Learned estimates of DFT results:

When Pt3Sc2Si [P-1] is calculated with ML-r2SCAN, the density is 11.7 g/cm³. We ran ML-r2SCAN+U+rVV10 on Ni3Li2O5 [P-1] and found that its density is 5.29 g/cm³.